Rough figures, taken from calculations and perturbed at random

Calculations on interstitial bromine diffusion in ordered zinc-blende SiGe (space group F$\bar{4}$3m) (1+ charge state) with approximate r²SCAN (remark: At the highest saddle the closed shell isn't the lowest electronic state) yield a migration barrier (in all three dimensions) of 2.23 eV.

Calculations on N migration by the vacancy mechanism in LaAlO3 (space group R-3c) (rhombohedral, on O's site, paired with a vacancy of O, charge +1) with approximate r²SCAN yield a migration barrier (in all three dimensions) of 1.83 eV.

Calculations on Ar migration by the interstitial mechanism in ZrSiO4 (space group I41/amd) (zircon-type, charge 0) with approximate r²SCAN (remark: In r2SCAN a form with the displaced host atom further from the guest, or the host further rearranged, lies up to 0.2 eV below the lowest compact form) yield a migration barrier (along [0 0 1]) of 0.19 eV.

Calculations on Ni migration by the interstitial mechanism in La2O3 (space group P-3m1) (hexagonal, charge 0) with approximate HSE06 yield a migration barrier (within the (0 0 1) plane) of 0.63 eV.

With approximate r²SCAN, we obtain for interstitial zinc diffusion in rhombohedral YOF (space group R$\bar{3}$m) (2+ charge state) a migration barrier (within the (0 0 1) plane) of 2.48 eV.

With approximate HSE06, we obtain for interstitial vanadium diffusion in ZnO (2+ charge state, unpaired electrons: 3) (remark: In r2SCAN a form with the displaced host atom further from the guest, or the host further rearranged, lies up to 0.2 eV below the lowest compact form; At the lowest form or the saddle a carrier is only weakly bound, and spreads over much of the supercell) a migration barrier (within the (0 0 1) plane) of 1.1 eV.

With approximate r²SCAN, we obtain for interstitial gold diffusion in θ-Al$_2$O$_3$ (space group C2/m) (1+ charge state) a migration barrier (along [0 1 0]) of 0.02 eV.

With approximate r²SCAN, we obtain for silicon-vacancy-assisted migration of silicon-site boron in orthorhombic NiSi (space group Pnma) a migration barrier (along [0 1 0]) of 0.9 eV.

Calculations on In migration by the interstitial mechanism in HfSiO4 (space group I41/amd) (zircon-type, charge +3) with approximate HSE06 yield a migration barrier (along [0 0 1]) of 0.22 eV.

With approximate r²SCAN, we obtain for interstitial tungsten diffusion in zinc-blende BN (space group F$\bar{4}$3m) (2+ charge state) a migration barrier (in all three dimensions) of 2.28 eV.

Calculations on interstitial zinc diffusion in AlN (2+ charge state) with approximate r²SCAN yield a migration barrier (within the (0 0 1) plane) of 0.79 eV.

Calculations on interstitial germanium diffusion in bixbyite In$_2$O$_3$ (space group Ia$\bar{3}$) (2+ charge state) with approximate r²SCAN yield a migration barrier (in all three dimensions) of 0.89 eV.

Calculations on silicon-vacancy-assisted migration of silicon-site carbon in Si (1- charge state, unpaired electrons: 1) with approximate r²SCAN yield a migration barrier (in all three dimensions) of 3.12 eV.

Calculations on Au migration by the interstitial mechanism in HfZrO4 (space group Pc) (ordered ferroelectric, charge -1) with approximate HSE06 (remark: In r2SCAN a form with the displaced host atom further from the guest, or the host further rearranged, lies up to 0.1 eV below the lowest compact form) yield a migration barrier (along [1 0 0]) of 1.28 eV.

With approximate HSE06, we obtain for gallium-vacancy-assisted migration of gallium-site yttrium in GaSb (3- charge state) (remark: The lowest form's or the saddle's largest moves, in the smaller cell and then in HSE06, add up to over 0.8 Å, so HSE06's value is less sure) a migration barrier (in all three dimensions) of 1.96 eV.

Calculations on interstitial copper diffusion in ZnSe (1+ charge state) with approximate r²SCAN yield a migration barrier (in all three dimensions) of 0.35 eV.